Estimates, from a fitted model

# ML-estimated band gap [eV]; ML-estimated room-temperature thermal conductivity [W/(m K)]; ML-estimated bulk modulus K [GPa]
Cu2.03Zn1.04Ge0.66Si0.31Se3.4O0.6 (No. 82) = 1.58, 1.35, 69
AgGaSr2Te4 = 1.15, 0.64, 34.0
CaAgTmTe3 (No. 63) = 1.44, 0.87, 41.0
Rb10Cd4Ge4S17 = 3.05, 0.81, 23.0
Tl2InAlSe4 = 1.59, 0.472, 26.9
MgGa2Te4 = 1.80, 2.15, 30.4
BeSiAg2S4 (No. 82) = 3.51, 0.81, 77
Cs2MnH9 (No. 189) = 3.42, 1.43, 13.5
CaEr2S4 = 2.92, 2.25, 71
YV0.4P0.6O4 = 4.08, 6.8, 138
Eu3V6As7O30 = 1.86, 2.71, 72
Cd(NbO3)2 = 3.71, 2.70, 151
ZnS0.2O0.8 = 2.90, 11.1, 119
Ge2B11H6 = 3.44, 8.4, 28.9
CrAsSe3 = 0.78, 1.97, 36.4
Zn0.91Fe0.09O = 3.28, 10.9, 143
Cu2O0.9N0.1 = 2.33, 4.03, 110
Al0.9In0.1N = 4.96, 18.9, 193
Ba3Sc6GeSe14 = 1.56, 1.02, 54
Dy2MgSe4 = 2.47, 2.29, 61
BiZnAsO (P4/nmm) = 0.63, 4.93, 57
Y0.8FeIn0.2O3 = 2.06, 4.19, 178
EuZnSiSe4 = 2.42, 1.20, 40.1
HfMn4Cu3O12 = 0.81, 3.87, 207
V6TeHg6Ti2O27 = 2.64, 1.03, 84
ICl0.8F0.2 = 1.87, 0.68, 9.3
SnZr0.1Ti0.9S3 = 0.90, 1.05, 31.3
AgGaGe0.8Sn0.2S4 = 2.76, 0.82, 40.7
KSrGd3S6 = 2.79, 1.13, 55
LaI0.4Cl0.6O = 5.14, 2.75, 44.7
KYTe3O8 = 3.67, 1.32, 36.5
N2Mn2Se2O3 = 3.09, 2.73, 42.9